Task: estimate the ML-r2SCAN+rVV10 with HSE06 band edges result for a beryllium dopant on an aluminum site (BeAl) in ordered CuAlTe$_{1.5}$S$_{0.5}$ [C2, #5] (remark: further charges may be stable).
Answer: (0/-) defect level above the top of the valence band 0.06 eV

Q: What does ML-r2SCAN with HSE06 band edges give for a vacant sulfur site (VS) in ordered Mg$_{0.75}$Hg$_{0.25}$S [P$\bar{4}$3m, #215] (remark: further charges may be stable)?
A: The (0/-) defect level above the top of the valence band is 3.08 eV.

Task: estimate the ML-r2SCAN with HSE06 band edges result for Al on Zr's site in ZrGe2O6 [C2/c] (remark: further charges may be stable).
Answer: (0/-) defect level above the top of the valence band 1.70 eV

Task: estimate the ML-HSE06 hybrid DFT result for antisite sodium on the cadmium sublattice (NaCd) in Cd$_{2}$GaNaSe$_{4}$ [I$\bar{4}$2m, #121] (remark: further charges may be stable).
Answer: (0/-) defect level above the top of the valence band 0.29 eV